Machine-learning estimates, not calculations

Crystal & Theory & Work per unit area to separate the interface into two free surfaces [J/m²] \\
\hline
fluorite-type nickel disilicide (111) on a C15 ScNi$_2$(110) substrate & ML-r2SCAN+rVV10 & 4.24 \\
Fm-3m CeO2(111) on R3m Ga3PO7(11-20) & ML-r2SCAN+rVV10 & 1.4 \\